Estimates, from a fitted model

# ML-estimated fundamental band gap [eV]
Cd3Ag2(SnS4)2: 1.90
EuTaO4: 4.40
Ta4AlSe8: 0.19
Sn2GeS4: 1.93
FeAsSe0.95S0.05: 0.27
Ba0.2Hf0.8GeN2: 2.22
Cd0.99Bi0.01O: 2.47
Eu3BiSO9: 2.42